Machine-learning estimates for real and hypothetical materials

According to ML-r²SCAN with hybrid band edges, the interface between amorphous ZrGeO4 and GaN (remark: a learned potential made the glass; this method failed a lab check) has an electron barrier height of 1.55 eV.
According to ML-r²SCAN with hybrid band edges, the interface between amorphous Be2B2O5 and GaN (remark: a learned potential made the glass; this method failed a lab check) has an electron barrier height of 4.06 eV.
According to ML-r²SCAN with hybrid band edges, amorphous B0.5Hf0.5O1.27N0.32 on 4H-SiC (remark: a learned potential made the glass; this method failed a lab check) has an electron barrier height of 1.19 eV.
At the ML-r²SCAN with hybrid band edges level, amorphous Al0.8Si0.2O0.97N0.42 on Ge (remark: a learned potential made the glass; this method failed a lab check) shows an electron barrier height of 2.65 eV.
At the ML-r²SCAN with hybrid band edges level, the interface between amorphous SiO2 and Si3Ge (remark: a learned potential made the glass; this method failed a lab check) shows an electron barrier height of 3.44 eV.
At the ML-r²SCAN with hybrid band edges level, the interface between amorphous Tm0.6Sc0.4O1.5 and GaN (remark: a learned potential made the glass; this method failed a lab check; 4f levels left out) shows an electron barrier height of 1.56 eV.
At the ML-r²SCAN with hybrid band edges level, amorphous Zr0.7Zn0.3O1.7 on 4H-SiC (remark: a learned potential made the glass; this method failed a lab check) shows an electron barrier height of 0.28 eV.
According to ML-r²SCAN with hybrid band edges, the interface between amorphous AlSmO3 and ML MoTe2 (remark: a learned potential made the glass; this method failed a lab check; 4f levels left out) has an electron barrier height of 2.45 eV.
According to ML-r²SCAN with hybrid band edges, the interface between amorphous Si0.8Mg0.2O1.8 and SiGe3 (remark: a learned potential made the glass; this method failed a lab check) has an electron barrier height of 3.65 eV.
At the ML-r²SCAN with hybrid band edges level, the interface between amorphous Sm0.5Zr0.5O1.5N0.17 and 4H-SiC (remark: a learned potential made the glass; this method failed a lab check; 4f levels left out) shows an electron barrier height of 0.08 eV.
At the ML-r²SCAN with hybrid band edges level, the interface between amorphous Al0.8Ge0.2O1.16P0.29 and Ge (remark: a learned potential made the glass; this method failed a lab check) shows an electron barrier height of 2.35 eV.
According to ML-r²SCAN with hybrid band edges, the interface between amorphous P0.6Si0.4O1.7 and SiGe (remark: a learned potential made the glass; this method failed a lab check) has an electron barrier height of 4.05 eV.
At the ML-r²SCAN with hybrid band edges level, the interface between amorphous Sc0.7Nb0.3O1.8 and ML MoS2 (remark: a learned potential made the glass; this method failed a lab check) shows an electron barrier height of 1.67 eV.
According to ML-r²SCAN with hybrid band edges, the interface between amorphous AlO0.33N0.78 and SiGe (remark: a learned potential made the glass; this method failed a lab check) has an electron barrier height of 1.34 eV.
At the ML-r²SCAN with hybrid band edges level, the interface between amorphous B0.7Zn0.3O1.35 and 4H-SiC (remark: a learned potential made the glass; this method failed a lab check) shows an electron barrier height of 1.41 eV.
At the ML-r²SCAN with hybrid band edges level, the interface between amorphous P0.7Hf0.3O2.35 and SiGe (remark: a learned potential made the glass; this method failed a lab check) shows an electron barrier height of 3.57 eV.